These calculated values have been blurred a little, so none is exact

When Al on the Hf site next to Sr on the Hf site in baddeleyite-type hafnium dioxide is calculated with approximate HSE06 (remark: the host may rearrange around Al_Hf–Sr_Hf(+1); a lower state of Al_Hf–Sr_Hf(+1) may be missing; the host may rearrange around Al_Hf–Sr_Hf(0)), the donor level (0/1+) above Ev is 0.54 eV.